ZrMo2O8(20-1) with a Sb2Te2Se(0001) overlayer
functional: ML-r²SCAN+rVV10 with HSE06 band edges
valence band offset (Sb2Te2Se relative to ZrMo2O8): 3.98 eV

vanadium rhenium carbide (V2ReC) (No. 63), vacancy-mediated C self-diffusion, path: the easiest
functional: ML-r²SCAN on a learned potential's paths
migration energy: 3.28 eV

bismuth diselenide (No. 1)
functional: ML-r²SCAN+rVV10
effective mass of electrons: 0.29 m0

Fe (Im-3m), dilute Al solute
functional: ML-DFT (r2SCAN)
E_sol relative to the pure solute element: -0.73 eV

BaGeO(TeO3)2 (No. 5)
functional: ML-DFT (r2SCAN)
r2SCAN-calculated ε_inf: 3.87

SrAu2In intermetallic (No. 225), (110)-oriented surface
functional: ML-RPBE
H adsorption energy (RPBE): 0.08 eV

Li-doped Au at 850 K
functional: ML-DFT (r2SCAN)
ΔG_seg (bulk → GB): -0.08 eV

monolayer SnS on Hf(10-10)
functional: ML-r²SCAN+rVV10
Wad (unrelaxed): 4.67 J m⁻²